Output of a DFT surrogate (not first-principles results).

With ML-r2SCAN, we obtain for Co4 Nb1 Rh1 (110) in F-43m, no. 216 a surface energy of 2.60 J/m2.

Calculations on Ba3 Cl4 Li2 O7 V2 in C2/m, no. 12 with ML-r2SCAN yield a hole mass of 4.4 m_e.

Calculations on the interface of InAs1−xPx (x = 0.5625) with AlAs1−xSbx (x = 0.875) (substrate: GaSb(001)) with ML-HSE06 with spin–orbit coupling (remark: this method failed a lab check) yield an electron barrier from the first layer into the second of 1.11 eV.

With an ML model of a dielectric-dependent hybrid with spin–orbit coupling, we obtain for Na0.5Ag0.5NbO3/SrGeO3 on La0.5Y0.5Al0.5Sc0.5O3(001) (remark: this method failed a lab check) a hole barrier from the first layer into the second of 0.63 eV.

Calculations on KTa2F12 in P-1 with ML-r²SCAN+rVV10 yield a bulk modulus of 18.0 GPa.

Calculations on the orthorhombic strontium zinc oxide (001)/trigonal lanthanum oxide (0001) interface with ML-r²SCAN+rVV10 (remark: this method failed a lab check) yield a work of separation of 1.49 J/m².

Calculations on melt-quenched amorphous Si0.76Ga0.19Ba0.05O0.97N0.59 with ML-r2SCAN (remark: a learned potential made the glass) yield a static dielectric constant of 7.34.

Calculations on Li on Zn's site in ZnV2O6 in C2/c (in the growth that favours it most) with ML-r²SCAN with HSE06 band edges (remark: further charges may be stable) yield a formation energy with Fermi level in mid gap of 0.78 eV.

Calculations on Mg1 Po4 Pt2 in P2_1/m, no. 11 with ML-HSE06 yield a predicted band gap of 0.00 eV.

With ML-r²SCAN+rVV10, we obtain for delafossite-type PtCoO2(01−12) covered by zinc(0001) (remark: this method failed a lab check) a work of separation of 1.58 J/m².

With an ML model of the study of adsorption in HSE06+D4 (starting from r²SCAN+rVV10's structures), we obtain for Al2 As3 Ga1 (100) in Cc, no. 9 an adsorption energy of O by HSE06+D4 of 0.27 eV.

Calculations on O4 Si1 Sn1 (110) in Pbcn, no. 60 with ML-r2SCAN yield an ionization potential of 7.79 eV.